Estimates for ideal, clean interfaces

When Fd-3m LaRh₂(110)/P6₃/mmc Mg(0001) is calculated with estimated r²SCAN+rVV10, the work of separation W_sep is 2.5 J/m2. We ran estimated r²SCAN+rVV10 on I-42d AgGaSe₂(103)/Pnnm RuAs₂(010) and found that its work of separation W_sep is 1 J/m2. When Pnma ZrGe(001)/Fm-3m PtIn₂(111) is calculated with estimated r²SCAN+rVV10, the work of separation W_sep is 1.7 J/m2. We ran estimated r²SCAN+rVV10 on Cmc2₁ SrBi₂Ta₂O₉(100)/I-42d ZnSnP₂(100) and found that its work of separation W_sep is 1.3 J/m2. When P6/mmm ThIr₅(0001)/R-3c InF₃(0001) is calculated with estimated r²SCAN+rVV10 (remark: this method failed a lab check: work of separation), the work of separation W_sep is 1.8 J/m2. We ran estimated r²SCAN+rVV10 on I4/mmm TiAl₃(001)/P-42₁m BaSe₃(001) (remark: this method failed a lab check: work of separation) and found that its work of separation W_sep is 2.2 J/m2. We ran estimated r²SCAN+rVV10 on Fm-3m TaN(100)/Fm-3m Rh(111) and found that its work of separation W_sep is 4.4 J/m2. We ran estimated r²SCAN+rVV10 on R-3m PdCoO₂(01-12)/P6₃/mmc GaS(0001) (remark: this method failed a lab check: work of separation) and found that its work of separation W_sep is 0.5 J/m2. When Pm-3m CuAu₃(111)/Fm-3m Au(111) is calculated with estimated r²SCAN+rVV10, the work of separation W_sep is 2.5 J/m2. When Pm-3m YAg(111)/Fd-3m C(100) is calculated with estimated r²SCAN+rVV10 (remark: this method failed a lab check: work of separation), the work of separation W_sep is 3.2 J/m2. We ran estimated r²SCAN+rVV10 on Im-3m Nb(110)/P6₃/mcm Hf₅Al₃N(0001) and found that its work of separation W_sep is 4 J/m2. When Fm-3m Na₂Te(111)/R-3m Sb₂Te₃(0001) is calculated with estimated r²SCAN+rVV10, the work of separation W_sep is 0.3 J/m2.